Machine-learning estimates, not calculations

formula  system  theory  remark  result
silicon  complex of Se at a site normally held by Si and the K interstitial at nearest-neighbour separation  surrogate HSE06  -  neutral-state association energy 0.56 eV
theta-Al2O3  complex of a single C atom replacing O and La substituting for Al at nearest-neighbour separation  ML-HSE06  shallow levels aren't counted  transition level below conduction band (0/-1) 2.58 eV